# Properties predicted by machine learning for possibly hypothetical materials (not simulated directly)

At the ML-r2SCAN level, La9Pr3Y4Ge8C4 (Cmmm) shows a width of hyperbolic range of 0.000 eV.
According to ML-r2SCAN, SrAu2In5 (Immm) has a width of hyperbolic range of 0.000 eV.
According to ML-r2SCAN, Ca2IrPt3Bi4 (Cm) has a width of hyperbolic range of 0.000 eV.
At the ML-r2SCAN+rVV10 level, LaAuTa (P63/mmc) shows a width of hyperbolic range of 0.000 eV.
According to ML-r2SCAN, Zn3In2Ga (P4/mmm) has a width of hyperbolic range of 0.000 eV.
According to ML-r2SCAN, Ba4CaMg2 (Cccm) has a width of hyperbolic range of 0.000 eV.
At the ML-r2SCAN level, Ba2Sr3ScGa4Ag4 (R-3m) shows a width of hyperbolic range of 0.000 eV.
According to ML-r2SCAN+rVV10, SrIrTe (P-6m2) has a width of hyperbolic range of 0.486 eV.
At the ML-r2SCAN level, Tb2Ru3Al5 (Ibam) shows a width of hyperbolic range of 0.000 eV.
According to ML-r2SCAN, LaPtTi2Si (I4mm) has a width of hyperbolic range of 0.000 eV.
According to ML-r2SCAN, Ti4W3Ru (Pmmm) has a width of hyperbolic range of 0.000 eV.
According to ML-r2SCAN, ordered Hf1.5Zr0.5Zn3Rh2 (P6mm) has a width of hyperbolic range of 0.000 eV.